Machine-learning estimates, not calculations

ML-r²SCAN+rVV10 predicts that PdTe₂(0001)/V₃Sb(111) has a W_sep of 2.91 J m-2.

ML-r²SCAN+rVV10 predicts that ScF₃(110)/trigonal La₂O₃(011̄1) has a W_sep of 1.18 J m-2.

ML-r²SCAN+rVV10 gives MnIr(101)/Sc₃InN(100) a W_sep of 3.24 J m-2.

ML-r²SCAN+rVV10 predicts that LaPt₂(100)/Nb₃Te₄(101̄0) has a W_sep of 1.79 J m-2.

ML-r²SCAN+rVV10 gives HgIn(011̄2)/Cr₃C₂(001) a W_sep of 2.44 J m-2.

ML-r²SCAN+rVV10 predicts that Nb₃Pt(100)/Ta₂Te₃(201̄) has a W_sep of 1.72 J m-2.

ML-r²SCAN+rVV10 predicts that Pm-3m CuAu3(111) on I4/mcm CuAl2(110) has a W_sep of 2.71 J m-2.

ML-r²SCAN+rVV10 predicts that MnPd(110)/Mo₃Ga(110) has a W_sep of 4 J m-2.

ML-r²SCAN+rVV10 predicts that NbRh₃(100)/Rb₂S₃(010) (remark: this method failed a lab check: work of separation) has a W_sep of 2.81 J m-2.

ML-r²SCAN+rVV10 gives Hf₃Si₂(100)/TaSb₂(201̄) a W_sep of 2.69 J m-2.

ML-r²SCAN+rVV10 gives VH₂(111)/Au(111) a W_sep of 2.23 J m-2.

ML-r²SCAN+rVV10 predicts that BaNb₇O₉(001)/TbHg(100) has a W_sep of 2.2 J m-2.

ML-r²SCAN+rVV10 gives α-W(110)/P(010) (remark: this method failed a lab check: work of separation) a W_sep of 2.93 J m-2.

ML-r²SCAN+rVV10 predicts that Pm-3m PrCd(110) on P-6m2 MoC(11-20) has a W_sep of 2.86 J m-2.

ML-r²SCAN+rVV10 gives Be(0001) bonded to Re-terminated ReB₂(0001) (remark: this method has passed no lab check, and failed one on pairs that react) a W_sep of 4.99 J m-2.

ML-r²SCAN+rVV10 predicts that BaSnO₃(110)/tetragonal GeO₂(110) has a W_sep of 1.04 J m-2.

ML-r²SCAN+rVV10 gives Pm-3m VTc(100) on Pmmn Cu3Sn(021) a W_sep of 3.55 J m-2.

ML-r²SCAN+rVV10 gives AuSn(101̄0)/Tl(0001) a W_sep of 1.04 J m-2.

ML-r²SCAN+rVV10 predicts that TiW(100) [bcc (100)]/CrB₄(100) has a W_sep of 5.87 J m-2.

ML-r²SCAN+rVV10 predicts that Fm-3m TiN(100) on Pm-3m K3OI(100) (remark: this method failed a lab check: work of separation) has a W_sep of 1.01 J m-2.

ML-r²SCAN+rVV10 gives Sr₂Ru₃O₁₀(101̄)/LaTaO₄(001) (remark: this method failed a lab check: work of separation) a W_sep of 1.36 J m-2.

ML-r²SCAN+rVV10 gives NbSe₂(0001)/Ni₃Sn₄(001) a W_sep of 1.16 J m-2.

ML-r²SCAN+rVV10 gives Ga(010) bonded to Nb₂C(0001) (remark: this method has passed no lab check, and failed one on pairs that react) a W_sep of 3.81 J m-2.

ML-r²SCAN+rVV10 predicts that HfSi(210)/AgYTe₂(001) (remark: this method failed a lab check: work of separation) has a W_sep of 0.86 J m-2.

ML-r²SCAN+rVV10 predicts that Nb(110) bonded to NiSi(210) (remark: this method has passed no lab check, and failed one on pairs that react) has a W_sep of 3.71 J m-2.

ML-r²SCAN+rVV10 predicts that V₅Si₃(100)/ScAuSn(110) (remark: this method failed a lab check: work of separation) has a W_sep of 3.05 J m-2.

ML-r²SCAN+rVV10 gives Fm-3m LaTe(100) on Fm-3m MgS(100) (remark: this method failed a lab check: work of separation) a W_sep of 0.56 J m-2.

ML-r²SCAN+rVV10 predicts that Pm-3m Ni3Si(110) on I4/mcm RbN3(112) (remark: this method failed a lab check: work of separation) has a W_sep of 1.01 J m-2.

ML-r²SCAN+rVV10 predicts that Rb₂S(111)/Te₂O₅(100) has a W_sep of 0.66 J m-2.

ML-r²SCAN+rVV10 gives Cmcm NiB(110) on P-4m2 AlInP2(001) [zincblende (100)] (remark: this method failed a lab check: work of separation) a W_sep of 1.89 J m-2.

ML-r²SCAN+rVV10 predicts that Cu(111)/Cs₂SnCl₆(111) (remark: this method failed a lab check: work of separation) has a W_sep of 0.65 J m-2.

ML-r²SCAN+rVV10 gives Fm-3m Ir(110) on I4/mcm W2B(211) a W_sep of 6.09 J m-2.